Surrogate-model predictions for known or invented materials (not simulated directly):

[ML-r2SCAN+rVV10] BL MgTl2Se4 (remark: this method failed a lab check): work of separation = 0.275 J/m²
[ML-r2SCAN+rVV10] BL YTe2Se (remark: this method failed a lab check): work of separation = 0.387 J/m²
[ML-r2SCAN+rVV10] BL AgNH3Br (remark: this method failed a lab check): work of separation = 0.325 J/m²
[ML-r2SCAN+rVV10] BL RuOBr2 (remark: this method failed a lab check): work of separation = 0.276 J/m²
[ML-r2SCAN+rVV10] BL NbNiTe5 (remark: this method failed a lab check): work of separation = 0.351 J/m²
[ML-r2SCAN+rVV10] BL Ti2NTe2 (remark: this method failed a lab check): work of separation = 0.353 J/m²
[ML-r2SCAN+rVV10] bilayer TaNiS2 (remark: this method failed a lab check): work of separation = 0.383 J/m²
[ML-r2SCAN+rVV10] BL GeAs2 (remark: this method failed a lab check): work of separation = 0.319 J/m²